Estimates for ideal, clean interfaces

{"compound": "Cmc2₁ Zn₂PN₃(100) on a Pm3̄m TlCl(110) substrate", "method": "ML-predicted r2SCAN+rVV10", "work of separation [J/m²]": 0.6}
{"compound": "P6₃/mmc Zr₂InN(0001) on a P6/mmm LaGa₂(101̄1) substrate", "method": "ML-predicted r2SCAN+rVV10", "work of separation [J/m²]": 2.8}
{"compound": "P6/mmm CoSn(101̄0) on a P6₃/mmc ZrNi₃(101̄0) substrate", "method": "ML-predicted r2SCAN+rVV10", "work of separation [J/m²]": 4.1}
{"compound": "Pnma HfSi(110) on Pa-3 CoS2(100)", "method": "ML-predicted r2SCAN+rVV10", "work of separation [J/m²]": 2.2}
{"compound": "I41md NbP(001) on I4/mmm XeF2(101)", "method": "ML-predicted r2SCAN+rVV10", "remark": "this method failed a lab check: work of separation", "work of separation [J/m²]": 4.8}
{"compound": "Pnma Ni2Ge(101) on P21/c As2S3(010)", "method": "ML-predicted r2SCAN+rVV10", "remark": "this method failed a lab check: work of separation", "work of separation [J/m²]": 1.1}
{"compound": "P6₃/mmc Co(0001) on a Pm3̄n Nb₃Sn(111) substrate", "method": "ML-predicted r2SCAN+rVV10", "work of separation [J/m²]": 3.6}
{"compound": "Pm3̄n V₃Ge(110) on a P6/mmm CoSn(0001) substrate", "method": "ML-predicted r2SCAN+rVV10", "work of separation [J/m²]": 4.8}
{"compound": "Cmcm ScSi(010) on a Fd3̄m YPt₂(111) substrate", "method": "ML-predicted r2SCAN+rVV10", "work of separation [J/m²]": 3.1}
{"compound": "Pm3̄m Ba₃SnO(110) on a P4/nmm BiOF(001) substrate", "method": "ML-predicted r2SCAN+rVV10", "remark": "this method failed a lab check: work of separation", "work of separation [J/m²]": 0.6}
{"compound": "Fm3̄m Th(111) on a P6₃/mmc Dy(0001) substrate", "method": "ML-predicted r2SCAN+rVV10", "work of separation [J/m²]": 2.5}
{"compound": "Fd3̄m Ti₂C(100) on an I4/mcm SrS₂(001) substrate", "method": "ML-predicted r2SCAN+rVV10", "remark": "this method failed a lab check: work of separation", "work of separation [J/m²]": 3.4}